Output of a DFT surrogate for known or invented materials.

At the ML-HSE06 + spin-orbit coupling level, Si0.34375Ge0.65625/GaAs0.875Sb0.125 on InP(001) (remark: this method failed a lab check) shows a conduction-band edge of GaAs₀.₈₇₅Sb₀.₁₂₅ above that of Si₀.₃₄₃₇₅Ge₀.₆₅₆₂₅ of 0.06 eV.

According to ML-r2SCAN, a (123̄8)-oriented surface of LuAl₃S₆ [R3, No. 146] (from the bulk band edges) has an ionization potential (IP) of 6.79 eV.

At the ML-r2SCAN+rVV10 level, the V₅Si₃(100) (I4/mcm)/CuS₂(100) (Pa3̄) interface (remark: this method failed a lab check) shows a work of interfacial separation of 4.10 J m⁻².

At the ML model of the study of adsorption in HSE06 (starting from r2SCAN+rVV10's structures) level, a (113)-oriented surface of CrPd₉Sn₂ [P4/mmm, No. 123] shows a sulfur adsorption energy calculated with the HSE06 hybrid functional of -1.79 eV.

At the ML-r2SCAN+rVV10 level, Sn12H13At3O [P21] shows a hole mass of 0.86 m₀.

According to ML-r2SCAN with hybrid band edges, the Al₀.₉Sm₀.₁O₁.₂₉N₀.₁₄/GaN heterojunction (remark: a learned potential made the glass; this method failed a lab check; 4f levels left out) has a conduction band offset (Al₀.₉Sm₀.₁O₁.₂₉N₀.₁₄ relative to GaN) of 2.26 eV.

At the ML-r2SCAN level, CaZrPt₂Ge₂ [Pm, No. 6] shows a modulus of rigidity of 52 GPa.

According to ML-r2SCAN with HSE06 band edges, Ca on the Bi site (Ca_Bi) in CaBiO₂Br [Cmcm, No. 63] (in the growth limit that most favours this defect) (remark: further charges may be stable) has a defect formation energy at mid-gap of 0.07 eV.